## Ag (001) in contact with Ga-terminated Ti2GaC (0001)
ML-r2SCAN+rVV10 results
remark: this method failed a lab check
work of separation: 2.22 J/m²

## NiAl (110) in contact with ZrC (110)
ML-r2SCAN+rVV10 results
remark: this method failed a lab check
work of separation: 3.55 J/m²

## Au (111) in contact with Ta2Si (101)
ML-r2SCAN+rVV10 results
remark: this method failed a lab check
work of separation: 3.32 J/m²

## Ga(010) on O-ended PtCoO2(0001) (delafossite structure)
ML-r2SCAN+rVV10 results
remark: this method failed a lab check
work of separation: 2.81 J/m²

## W(110) on Sc2O3(110) (bixbyite structure)
ML-r2SCAN+rVV10 results
remark: this method failed a lab check
work of separation: 1.68 J/m²

## CuAu(101) on Na2O(111) (antifluorite structure)
ML-r2SCAN+rVV10 results
remark: this method failed a lab check
work of separation: 0.58 J/m²

## Fe(110) on TiSi2(010) (C49 structure)
ML-r2SCAN+rVV10 results
remark: this method failed a lab check
work of separation: 3.92 J/m²

## Cd(0001) on NaTaO3(010) (orthorhombic perovskite structure)
ML-r2SCAN+rVV10 results
remark: this method failed a lab check
work of separation: 0.45 J/m²

## W (110) in contact with Ti-terminated Ti5Si3 (10−11)
ML-r2SCAN+rVV10 results
remark: this method failed a lab check
work of separation: 4.45 J/m²

## Co (0001) in contact with Sr-terminated SrHfO3 (101)
ML-r2SCAN+rVV10 results
remark: this method failed a lab check
work of separation: 1.28 J/m²

## Ag(001) on B-ended TiB2(0001) (aluminium diboride structure)
ML-r2SCAN+rVV10 results
remark: this method failed a lab check
work of separation: 2.81 J/m²

## Os (0001) in contact with KCl (001)
ML-r2SCAN+rVV10 results
remark: this method failed a lab check
work of separation: 0.44 J/m²

## TiAl (101) in contact with SnO2 (100)
ML-r2SCAN+rVV10 results
remark: this method failed a lab check
work of separation: 4.05 J/m²

## Na (110) in contact with layered boron nitride-structured BN (0001)
ML-r2SCAN+rVV10 results
remark: this method failed a lab check
work of separation: 0.20 J/m²

## Sb (0001) in contact with corundum-structured Al2O3 (11−20)
ML-r2SCAN+rVV10 results
remark: this method failed a lab check
work of separation: 0.35 J/m²

## Ir (001) in contact with MgWO4 (−111)
ML-r2SCAN+rVV10 results
remark: this method failed a lab check
work of separation: 1.17 J/m²

## Pt(001) on YTaO4(−111) (M′-fergusonite structure)
ML-r2SCAN+rVV10 results
remark: this method failed a lab check
work of separation: 1.14 J/m²

## CuZn (110) in contact with V2C (110)
ML-r2SCAN+rVV10 results
remark: this method failed a lab check
work of separation: 3.39 J/m²

## Cr (110) in contact with CaCO3 (10−14)
ML-r2SCAN+rVV10 results
remark: this method failed a lab check
work of separation: 0.92 J/m²

## Sn (100) in contact with Pt2Si (100)
ML-r2SCAN+rVV10 results
remark: this method failed a lab check
work of separation: 2.05 J/m²

## TiN(001) on Li2SiO3(100) (lithium metasilicate structure)
ML-r2SCAN+rVV10 results
remark: this method failed a lab check
work of separation: 0.63 J/m²

## Cr(110) on Ga2O3(01−12) (corundum structure)
ML-r2SCAN+rVV10 results
remark: this method failed a lab check
work of separation: 2.54 J/m²

## Pt (111) in contact with TaN-terminated Ta2N (10−11)
ML-r2SCAN+rVV10 results
remark: this method failed a lab check
work of separation: 3.78 J/m²

## Ca(111) on Al2O3(11−20) (corundum structure)
ML-r2SCAN+rVV10 results
remark: this method failed a lab check
work of separation: 1.57 J/m²

## CuAu (101) in contact with SnO2 (101)
ML-r2SCAN+rVV10 results
remark: this method failed a lab check
work of separation: 1.44 J/m²

## Ba (110) in contact with Co-terminated CoSi (111)
ML-r2SCAN+rVV10 results
remark: this method failed a lab check
work of separation: 2.26 J/m²

## Ba (110) in contact with MgO (110)
ML-r2SCAN+rVV10 results
remark: this method failed a lab check
work of separation: 1.46 J/m²

## Cd(0001) on YVO4(100) (zircon structure)
ML-r2SCAN+rVV10 results
remark: this method failed a lab check
work of separation: 0.47 J/m²

## Ir (001) in contact with CoSi (110)
ML-r2SCAN+rVV10 results
remark: this method failed a lab check
work of separation: 4.72 J/m²

## Ca (111) in contact with KTaO3 (110)
ML-r2SCAN+rVV10 results
remark: this method failed a lab check
work of separation: 1.75 J/m²

## Sb (0001) in contact with MoO2 (−101)
ML-r2SCAN+rVV10 results
remark: this method failed a lab check
work of separation: 0.33 J/m²

## TiN(001) on HfSi(210) (FeB structure)
ML-r2SCAN+rVV10 results
remark: this method failed a lab check
work of separation: 1.73 J/m²